Estimated by a model fitted to DFT

Q: What does estimated HSE06 give for the Al vacancy immediately neighbouring C at a site normally held by O in alpha-Al2O3 [R-3c]?
A: The energy lowering upon pairing, C_O(-1) + v_Al(-3) → C_O–v_Al(-4) is -1.29 eV.

Q: What does ML-predicted HSE06 give for one Zn atom in place of a host Zr atom paired with Al occupying one Hf site at nearest-neighbour distance in HfZrO4 [Pc] (an ordered alloy)?
A: The binding energy (positive if they attract) (Fermi level at the conduction band's bottom) is -0.06 eV.

Task: estimate the ML-HSE06 result for a Cr atom at an interstitial site beside N replacing a C atom in 4H-SiC [P63mc].
Answer: charge-conserving binding energy for N_C(+1) + Cr_i(+2) → N_C–Cr_i(+3) -1.02 eV

Q: What does ML-HSE06 give for substitutional Be on the Sr site immediately neighbouring Li on the Sr sublattice in tetragonal SrTiO3 [I4/mcm]?
A: The fixed-charge binding energy for Be_Sr(0) + Li_Sr(-1) → Be_Sr–Li_Sr(-1) is 0.02 eV.

Task: estimate the surrogate HSE06 result for a Mg_Hf substitution beside lutetium at a hafnium site in monoclinic HfO2.
Answer: stabilization energy of the pair in Lu_Hf(+1) + Mg_Hf(+1) → Lu_Hf–Mg_Hf(+2) 0.7 eV

Task: estimate the surrogate HSE06 result for N occupying one As site directly beside one Hf atom in place of a host Ga atom in zinc-blende GaAs [F-43m].
Answer: binding energy (attraction positive) for Hf_Ga(+1) + N_As(0) + e⁻ → Hf_Ga–N_As(0) 0.42 eV

Q: What does ML-HSE06 give for substitutional Hf on the Ga site and Ge on the Ga sublattice on neighbouring sites in wurtzite GaN?
A: The complex binding energy with E_F at the valence band's top is -0.44 eV.

Task: estimate the estimated HSE06 result for Cd occupying one Al site as a nearest neighbour of the Ti_Al substitutional defect in rhombohedral LaAlO3.
Answer: fixed-charge binding energy for Cd_Al(-1) + Ti_Al(+1) → Cd_Al–Ti_Al(0) 0.27 eV

Task: estimate the ML-estimated HSE06 result for a single Ti atom replacing Hf paired with interstitial N at nearest-neighbour distance in hafnon (HfSiO4).
Answer: charge-conserving binding energy for Ti_Hf(-2) + N_i(-2) → Ti_Hf–N_i(-4) -1.09 eV

Q: What does ML-HSE06 give for N on O's site next to interstitial Li in rock-salt MgO?
A: The binding energy for all-neutral constituents is 4.84 eV.

Q: What does ML-predicted HSE06 give for substitutional C on the B site directly beside F occupying one N site in cubic BN?
A: The Fermi-level-dependent binding energy at the valence band's top is -1.74 eV.

Task: estimate the ML-estimated HSE06 result for the S_Si-F_i pair in diamond cubic Si [Fd-3m].
Answer: energy lowering upon pairing, S_Si(0) + F_i(+1) → S_Si–F_i(+1) 1.86 eV

Q: What does estimated HSE06 give for the nearest-neighbour configuration of one Cr atom in an interstitial position and an interstitial Na atom in C [Fd-3m]?
A: The binding energy (positive if they attract) (Cr_i(-1) + Na_i(+1) → Cr_i–Na_i(0)) is 2.46 eV.

Q: What does ML-HSE06 give for the Na_Ga-Zr_In pair in CuAu-I ordered InGaAs2 [P-4m2] (an ordered alloy)?
A: The binding energy (positive if they attract) (between neutral defects) is 0.95 eV.

Task: estimate the ML-predicted HSE06 result for a nearest-neighbor pair of interstitial Cu and substitutional W on the In sublattice in bixbyite In2O3.
Answer: stabilization energy of the pair in W_In(+3) + Cu_i(+1) → W_In–Cu_i(+4) -0.92 eV

Task: estimate the ML-predicted HSE06 result for a nearest-neighbor pair of an extra, interstitial potassium atom and a F_i interstitial in alpha-quartz SiO2 [P3221].
Answer: complex binding energy for total charge -2 -0.13 eV

Task: estimate the ML-predicted HSE06 result for substitutional O on the N sublattice next to Ta at an Al site in wurtzite AlN.
Answer: energy released by the reaction O_N(0) + Ta_Al(0) → O_N–Ta_Al(0) 1.48 eV

Task: estimate the ML-predicted HSE06 hybrid DFT result for the complex formed by vanadium in an interstitial position and the gallium vacancy in monoclinic gallium sesquioxide.
Answer: binding energy (positive if they attract) (v_Ga(-3) + vanadium_i(+2) → v_Ga–vanadium_i(-1)) 4.02 eV

Task: estimate the ML-predicted HSE06 result for Nb on W's site next to interstitial Cu in 2H-WS2 [P63/mmc].
Answer: complex binding energy with E_F at mid-gap 0.64 eV

Task: estimate the estimated HSE06 result for substitutional Ca on the Ti site and the C-on-O substitution side by side in anatase TiO2.
Answer: energy lowering upon pairing, C_O(+2) + Ca_Ti(-2) → C_O–Ca_Ti(0) 0.69 eV

Task: estimate the surrogate HSE06 result for a complex of an In atom occupying a Si site and Na on the Si site in β-Si3N4.
Answer: pair binding energy (In_Si(-1) + Na_Si(-2) → In_Si–Na_Si(-3)) -0.72 eV

Task: estimate the estimated HSE06 result for O on Zn's site next to a vacancy of O in InGaZnO4 [P2/m] (an ordered alloy).
Answer: charge-neutral pair binding energy 2.35 eV

Task: estimate the surrogate HSE06 result for the Y_Zr-Li_i complex in zircon, ZrSiO4.
Answer: defect-pair binding energy for Y_Zr(-1) + Li_i(+1) → Y_Zr–Li_i(0) 0.44 eV

Task: estimate the ML-predicted HSE06 result for an extra H atom between lattice sites as a nearest neighbour of a single Ni interstitial in B4 ZnO.
Answer: binding energy evaluated at the valence band's top -0.97 eV

Task: estimate the surrogate HSE06 result for W in place of one La atom next to an extra, interstitial Cu atom in A-La2O3.
Answer: charge-neutral pair binding energy 1.29 eV

Q: What does ML-predicted HSE06 give for a single Sn atom replacing Zr and interstitial O side by side in monoclinic ZrO2?
A: The pair binding energy (Sn_Zr(0) + O_i(+1) → Sn_Zr–O_i(+1)) is 0.1 eV.